Surrogate-model predictions

β-Ga2O3, Mo-on-Ga substitution next to Cl on the O sublattice by surrogate HSE06 (remark: shallow levels aren't counted) → (+3/+2) level measured from the valence band maximum 1.59 eV
wurtzite GaN, complex of the Ag_Ga substitutional defect and the Zr_Ga substitutional defect at nearest-neighbour separation by ML-HSE06 (remark: shallow levels aren't counted) → 0/-1 level below the conduction band minimum 2.03 eV
SiC [P63mc], vanadium migration by the interstitial mechanism, 4H, charge +1 by ML-predicted r²SCAN → migration barrier 3.14 eV
monoclinic HfO2 [P21/c], Cd on Hf's site next to La on Hf's site by surrogate HSE06 → binding energy for Cd_Hf(0) + La_Hf(0) → Cd_Hf–La_Hf(0) 1.1 eV
monoclinic ZrO2, 1NN complex of Ba at a site normally held by Zr with the Fe-on-Zr substitution by estimated HSE06 → energy gain upon Ba_Zr(-2) + Fe_Zr(-1) → Ba_Zr–Fe_Zr(-3) 0.06 eV
tetragonal rutile SnO2, N substituting for O in the first coordination shell of a single H interstitial by surrogate HSE06 → charge-neutral pair binding energy 1.92 eV
diamond, Co_i interstitial paired with a K interstitial by surrogate HSE06 → binding energy of the 0 complex 1.99 eV
alpha-Al2O3 [R-3c], substitutional cadmium on the aluminum sublattice next to scandium substituting for aluminum by ML-predicted HSE06 → binding energy (positive if they attract) (Cd_Al(+1) + Sc_Al(0) → Cd_Al–Sc_Al(+1)) 0.26 eV